However they are worded, all statements below give machine-learned estimates of the named method's results, not calculations or measurements. Some random noise has been added.

ML-predicted r2SCAN | F at an interstitial site at the junction of C49-TiSi2 and SiGe(001) (remark: an idealized interface) | segregation energy (energy change on moving the dopant from inside the semiconductor to its most stable interface site) | -1.0 eV
The ML-predicted r2SCAN dopant segregation energy (positive if the dopant prefers the semiconductor interior to every interface site) for the Sb-on-Si substitution at the buried interface of Zr2Ag-covered Si(001) (remark: an idealized interface) is -1.1 eV.
As for an interstitial Li atom at the buried interface of amorphous TaYO4-covered Si(001) (remark: an idealized interface; a learned potential made the glass), the bulk-to-interface segregation energy with ML-predicted r2SCAN comes out at about -1.9 eV.
For the dopant segregation energy (positive if the dopant prefers the semiconductor interior to every interface site) for an interstitial Sc atom at the interface between Mo3Ga and Si(111) (remark: an idealized interface), the ML-predicted r2SCAN value is about -2.41 eV.
According to ML-predicted r2SCAN, the dopant segregation energy (best interface site relative to the semiconductor interior, negative if the interface is preferred) for one B atom in place of a host Si atom at the SrSi (relaxed from COD 1538529)/Si(110) interface (remark: an idealized interface) equals -0.65 eV.
The entry for an extra Ru atom between lattice sites at the Si(001) face beneath a layer of BeAu (remark: an idealized interface) records the ML-predicted r2SCAN bulk-to-interface transfer energy (dopant energy at the best interface site minus that in the semiconductor) as -1.6 eV.
The ML-predicted r2SCAN interface segregation energy (referenced to the dopant inside the semiconductor, negative if the best interface site attracts it) for Pt2Sn3 on Si(110) with the Be_Si substitutional defect at the interface (remark: an idealized interface) is about -1.6 eV.
Based on ML-predicted r2SCAN, the segregation energy per atom (most stable interface position minus a position inside the semiconductor) for substitutional N where Pt3In (relaxed from COD 9009698) meets Si(001) (remark: an idealized interface) is estimated at -2.9 eV.
ML-predicted r2SCAN puts the best-site segregation energy (interface minus semiconductor interior) for an interstitial Ni atom at the boundary between Ge(111) and a film of Yb3Ge5 (remark: an idealized interface) at -2.0 eV.
